Surrogate-model predictions

ML-estimated r2SCAN+rVV10 predicts that the ZnF₂(101) (P4₂/mnm)/Mg₂PN₃(100) (Cmc2₁) interface has a work of separation of 2.09 J/m².

ML-estimated r2SCAN+rVV10 predicts that the CdAs₂O₆(10-12) (P-31m)/MgWO₄(010) (P2/c) interface has a work of separation of 0.98 J/m².

ML-estimated r2SCAN+rVV10 gives the LaZn(110) (Pm-3m)/Ca₂Ge(011) (Pnma) interface (remark: this method failed a lab check: work of separation) a work of separation of 1.29 J/m².

ML-estimated r2SCAN+rVV10 predicts that the Pd₂B(101) (Pnnm)/VTc(110) (Pm-3m) interface has a work of separation of 4.16 J/m².

ML-estimated r2SCAN+rVV10 gives the CuSe₂(001) (Pnnm)/GdNbO₄(110) (C2/c) interface (remark: this method failed a lab check: work of separation) a work of separation of 0.65 J/m².

ML-estimated r2SCAN+rVV10 predicts that Fm-3m YH2(110) on Immm Sr2PdO3(001) (remark: this method failed a lab check: work of separation) has a work of separation of 1.8 J/m².

ML-estimated r2SCAN+rVV10 predicts that the LiNbO₂(0001) (P6₃/mmc)/B₆P(0001) (R-3m) interface has a work of separation of 0.87 J/m².

ML-estimated r2SCAN+rVV10 gives Pm-3m YbIn(110) on C2/m Nb6C5(110) a work of separation of 2.53 J/m².